ML-r2SCAN predicts that a neutral O monovacancy in K$_{2}$CdIrO$_{6}$ (space group P2$_{1}$/c) (O-rich) has an energy of formation of 0.31 eV. ML-r2SCAN predicts that a neutral Tl monovacancy in TlHoNb$_{2}$O$_{8}$ (space group C2/c) (Tl-rich) has an energy of formation of 6.13 eV.